compound; space group; theory; remark; result
Sr₈LiV₈Ag₇Se₂₄; P3̄m1; ML-r2SCAN+rVV10; -; crystal binding energy relative to isolated atoms 4.2 eV/atom
Zr₈Ti₃Ag; I4̄3m; ML-r²SCAN; -; elastic modulus 86 GPa
Ibam SiS2(010) on Fd-3m ZnAl2O4(110); -; ML-r2SCAN+rVV10; -; dipole-induced potential shift at the interface -0.6 eV
LaSbPO; P4/nmm; ML-r²SCAN; -; lowest of the three principal unscreened plasma energies 0.6 eV
Hf₆O₁₁; Pmm2; ML-r²SCAN; -; refractive index anisotropy (Δn) 0.35
ScMn5NbPd; P-31m; ML-r²SCAN; -; K/G 1.3
ZrAuCo2; P4/mmm; ML-r²SCAN; probably metallic, and in good metals electrons carry most of the heat; glass limit of κ_lat 1.0 W m⁻¹ K⁻¹
SrZn4InCu4Au8; Fmmm; ML-r²SCAN; -; perceptual lightness L* 88